# ML estimates for known or invented materials

Pd (111)–Ga-terminated Ti2GaC (0001) interface by ML-r2SCAN+rVV10 (remark: this method failed a lab check) => work of interfacial separation per unit area 4.15 J m-2
Co (0001)–TaSi2 (10−11) interface by ML-r2SCAN+rVV10 (remark: this method failed a lab check) => work of interfacial separation per unit area 3.93 J m-2
Pb (001)–Si2N2O (110) interface by ML-r2SCAN+rVV10 (remark: this method failed a lab check) => work of interfacial separation per unit area 0.83 J m-2
Ta (110)–Si2N2O (110) interface by ML-r2SCAN+rVV10 (remark: this method failed a lab check) => work of interfacial separation per unit area 2.67 J m-2
NiAl (110)–Bi2O3 (010) interface by ML-r2SCAN+rVV10 (remark: this method failed a lab check) => work of interfacial separation per unit area 0.91 J m-2
Ca (001)–LaAlO3 (10−10) interface by ML-r2SCAN+rVV10 (remark: this method failed a lab check) => work of interfacial separation per unit area 1.17 J m-2
Ir (111)–WSi2 (110) interface by ML-r2SCAN+rVV10 (remark: this method failed a lab check) => work of interfacial separation per unit area 5.20 J m-2
Ca (111)–Sr-terminated SrHfO3 (101) interface by ML-r2SCAN+rVV10 (remark: this method failed a lab check) => work of interfacial separation per unit area 0.98 J m-2
Ag (001)–LaB6 (111) interface by ML-r2SCAN+rVV10 (remark: this method failed a lab check) => work of interfacial separation per unit area 1.38 J m-2
Pd (111)–TiAl-terminated Ti3AlC (111) interface by ML-r2SCAN+rVV10 (remark: this method failed a lab check) => work of interfacial separation per unit area 5.51 J m-2
Mg (0001)–HfC (110) interface by ML-r2SCAN+rVV10 (remark: this method failed a lab check) => work of interfacial separation per unit area 3.11 J m-2
Ce (001)–TaN-terminated Ta2N (−12−11) interface by ML-r2SCAN+rVV10 (remark: this method failed a lab check) => work of interfacial separation per unit area 3.21 J m-2
Mg (0001)–LiGaO2 (100) interface by ML-r2SCAN+rVV10 (remark: this method failed a lab check) => work of interfacial separation per unit area 1.84 J m-2
RuAl (110)–W5Si3 (101) interface by ML-r2SCAN+rVV10 (remark: this method failed a lab check) => work of interfacial separation per unit area 4.35 J m-2
Ca (001)–CeO2 (110) interface by ML-r2SCAN+rVV10 (remark: this method failed a lab check) => work of interfacial separation per unit area 2.40 J m-2
Ag (111)–VSi2 (11−21) interface by ML-r2SCAN+rVV10 (remark: this method failed a lab check) => work of interfacial separation per unit area 2.06 J m-2
Sc (0001)–Ti-terminated Ti2GaC (0001) interface by ML-r2SCAN+rVV10 (remark: this method failed a lab check) => work of interfacial separation per unit area 3.52 J m-2
Sn (100)–N-terminated Ti3AlN (111) interface by ML-r2SCAN+rVV10 (remark: this method failed a lab check) => work of interfacial separation per unit area 1.72 J m-2
CoAl (110)–LiGaO2 (010) interface by ML-r2SCAN+rVV10 (remark: this method failed a lab check) => work of interfacial separation per unit area 1.54 J m-2
CuAu (101)–ZrN (001) interface by ML-r2SCAN+rVV10 (remark: this method failed a lab check) => work of interfacial separation per unit area 2.35 J m-2
Ru (0001)–anatase-structured TiO2 (001) interface by ML-r2SCAN+rVV10 (remark: this method failed a lab check) => work of interfacial separation per unit area 1.66 J m-2
Na (110)–Mo5Si3 (101) interface by ML-r2SCAN+rVV10 (remark: this method failed a lab check) => work of interfacial separation per unit area 1.43 J m-2
CuPd(110) on MgB2(10−11) (aluminium diboride structure) by ML-r2SCAN+rVV10 (remark: this method failed a lab check) => work of interfacial separation per unit area 3.25 J m-2
Rh (111)–OsO2 (101) interface by ML-r2SCAN+rVV10 (remark: this method failed a lab check) => work of interfacial separation per unit area 2.67 J m-2
RuAl (110)–NiGe (011) interface by ML-r2SCAN+rVV10 (remark: this method failed a lab check) => work of interfacial separation per unit area 2.99 J m-2
Pt (001)–Y2Si2O7 (111) interface by ML-r2SCAN+rVV10 (remark: this method failed a lab check) => work of interfacial separation per unit area 1.09 J m-2
CuPd (110)–Li2O (110) interface by ML-r2SCAN+rVV10 (remark: this method failed a lab check) => work of interfacial separation per unit area 1.25 J m-2
Ga (010)–Ti-terminated Ti2AlN (0001) interface by ML-r2SCAN+rVV10 (remark: this method failed a lab check) => work of interfacial separation per unit area 3.78 J m-2
Pb (001)–CaWO4 (001) interface by ML-r2SCAN+rVV10 (remark: this method failed a lab check) => work of interfacial separation per unit area 0.28 J m-2
Pb (111)–LiF (001) interface by ML-r2SCAN+rVV10 (remark: this method failed a lab check) => work of interfacial separation per unit area 0.25 J m-2
Sb(0001) on IrO2(101) (rutile structure) by ML-r2SCAN+rVV10 (remark: this method failed a lab check) => work of interfacial separation per unit area 1.25 J m-2
Bi (0001)–Al2SiO5 (001) interface by ML-r2SCAN+rVV10 (remark: this method failed a lab check) => work of interfacial separation per unit area 0.37 J m-2